# Machine-learning estimates for possibly hypothetical materials

ML-r²SCAN+rVV10 run on Na3BeBi (space group P21/m) finished: bulk modulus = 18.7 GPa
ML-r²SCAN run on Hf4TlNi6B3C3 (space group P-3m1) finished: bulk modulus = 191 GPa
ML-r²SCAN run on ErMgTl (space group P-62m) finished: bulk modulus = 61 GPa
ML-r²SCAN run on Sc2Zr2GeO6(GaO3)2 (space group P21) finished: bulk modulus = 182 GPa
ML-r²SCAN+rVV10 run on Ba9Ca2Cd2Ir (space group P-31m) finished: bulk modulus = 13.1 GPa
ML-r²SCAN+rVV10 run on ordered La2GeSe0.5S0.5 (space group P2/m) finished: bulk modulus = 66 GPa
ML-revTPSS run on Nd7Pt3 (space group P63mc) finished: bulk modulus = 59 GPa
ML-r²SCAN run on Sr3Al2Sn2 (space group Immm) finished: bulk modulus = 39.5 GPa
ML-r²SCAN run on Co3CuSn3PdAu2 (space group R3m) finished: bulk modulus = 122 GPa
ML-r²SCAN run on Cr3Ni7Zn6 (space group P-4m2) finished: bulk modulus = 156 GPa
ML-r²SCAN run on Nb2Ta2N5 (space group Pmm2) finished: bulk modulus = 309 GPa
ML-r²SCAN run on Y16In21Cu17 (space group P63/mmc) finished: bulk modulus = 79 GPa
ML-r²SCAN+rVV10 run on Cs6ScSb3 (space group P21/m) finished: bulk modulus = 15.3 GPa
ML-r²SCAN run on Sm3Zr2Pt2Pb (space group I4/mmm) finished: bulk modulus = 84 GPa
ML-r²SCAN+rVV10 run on CaGa3Cu2 (space group Cmmm) finished: bulk modulus = 87 GPa
ML-r²SCAN run on ScNiRu2B (space group P4/mmm) finished: bulk modulus = 216 GPa